Estimates from a network trained on simulations (not calculations).

With ML-r2SCAN+U, we obtain for a ZnNiTiO4(110) slab (Pmn21, #31) a surface energy of 1.1 J/m².